formula, space group, system, functional, remark, result
CuInSiS4, I-4, C on S's site, ML-HSE06, further charges may be stable, acceptor level (0/-) above Ev 1.4 eV
strontium manganese oxide Sr3Mn2O6, R-3c, -, ML-HSE06, -, electronic dielectric constant 4.3
intermetallic Ba6NbPdAu2, R3, -, ML-r2SCAN, -, formation enthalpy -0.3 eV per atom
"interface of Zn0.3125Mg0.6875S0.875Se0.125 with aluminum arsenide, strained to MgS (001)", -, -, ML-HSE06 + SOC, this method failed a lab check, valence-band edge of Zn0.3125Mg0.6875S0.875Se0.125 above that of AlAs -1.7 eV
Rb2MgBr4, Cmmm, interstitial Mg, ML-r2SCAN with HSE06 band edges, further charges may be stable, donor level (+/0) above Ev 4.5 eV
melt-quenched amorphous GeSbS (atomic ratio Ge:Sb:S = 3:43:54), -, -, ML-r2SCAN+rVV10, a learned potential made the glass, Young's modulus (Y) 21 GPa
BeK2GeS4, C2, -, "ML-r2SCAN+rVV10, quasi-harmonic to first order", -, αV/3 at room temperature (r2SCAN) 25 ×10⁻⁶ K⁻¹
intermetallic Cr2Co9Ni, P4/mmm, -, ML-r2SCAN, -, ħω_p 4.1 eV
BaZn2P2, P-3m1, -, ML-r2SCAN, -, electronic dielectric constant 11
MgLi2GeO4, C2/m, -, ML-r2SCAN, -, bulk elastic modulus 124 GPa
BiH2As2O6, P-3m1, -, ML-HSE06, -, predicted band-gap energy 4.0 eV
Sr3P4(010) (Fdd2)/barium oxide (100) (Fm-3m) interface, -, -, ML-r2SCAN+rVV10 with HSE06 band edges, -, valence-band edge of Sr3P4 above that of BaO 1.4 eV
scandium ruthenium bromide Sc3RuBr4, P21/m, -, ML-r2SCAN+rVV10, -, formation enthalpy -1.5 eV per atom
gallium tin tantalum oxide GaSnTaO6, P-31c, -, "ML-HSE06, on the structure from r2SCAN", -, electronic contribution to the relative permittivity at the HSE06 level 4.3
intermetallic LaMg, Pm-3m, -, ML-r2SCAN, -, bulk resistivity at room temperature 61 micro-ohm cm
AlInCd2Cs2Te6, C2/c, (31-1) facet, "ML-BEEF-vdW, on RPBE's structures", -, E_ads(N) from BEEF-vdW 1.4 eV